Learned estimates of DFT results (not simulated directly):

crystal; method; remark; estimated optical gap E_opt from Tauc extrapolation [eV]
amorphous Zr72Al20Hf8 oxynitride with 32% N; ML-r2SCAN with HSE06's shift; "a learned potential made the glass; this method failed a lab check"; 3.47